Learned estimates of DFT results for real and hypothetical materials (not simulated directly):

When the TiC(100)/1L-arsenene junction is calculated with ML-r²SCAN+rVV10 with HSE06 band edges (remark: this method failed a lab check), the barrier height Φ_Bn is 0.71 eV.